A fitted model's guesses.

[ML-r²SCAN+rVV10] Au(110) (Fm-3m) covered by TmAu(110) (Pm-3m): Φ(TmAu) − Φ(Au) = -1.5 eV
[ML-r²SCAN] Ca2YNbO6 (space group P2_1/c), for T = 300 K: mode-heat-capacity-weighted average anharmonic linewidth as a percentage of frequency = 3.9